Machine-learning estimates, not calculations

At the estimated HSE level, C on O's site next to W on Hf's site in HfO2 (space group Pca21) (remark: shallow levels aren't counted) shows a transition level ε(+8/+6) measured from the VBM of 1.6 eV.
According to ML-estimated HSE, a pair made of a Be substitutional on Al and a N substitutional on O (Be_Al–N_O) in θ-Al2O3 (remark: shallow levels aren't counted) has a transition level ε(+3/+2) measured from the VBM of 0.42 eV.
At the ML-predicted HSE level, interstitial Cu next to interstitial N in α-quartz SiO2 (space group P3221) (remark: shallow levels aren't counted) shows a transition level ε(+2/+1) measured from the VBM of 0.93 eV.
According to ML-estimated HSE, a pair made of a P substitutional on C and the Si vacancy (P_C–V_Si) in 4H-SiC (space group P63mc) (remark: shallow levels aren't counted) has an acceptor ionization energy (0/-1) of 1.74 eV.